Properties predicted by machine learning for materials that may not exist (not calculations).

* triclinic (H3O)GaBr4 in P-1: ML-r²SCAN+rVV10 mean electron effective mass 0.4 electron masses
* tetragonal Nb5Si2Sn6As4W15 in I-4m2: ML-DFT (r2SCAN) formation energy -0.1 eV per atom
* amorphous Fe0.75Zr0.14Ni0.06B0.05: ML-DFT (r2SCAN) (remark: a learned potential made the glass; the modulus is about 15% above a fully relaxed glass's) Young's modulus 127 GPa
* Pm-3m PrHg(110) on P-3m1 Ge2Sb2Te5(0001): ML-r²SCAN+rVV10 (remark: this method failed a lab check) work of separation 1.2 J/m²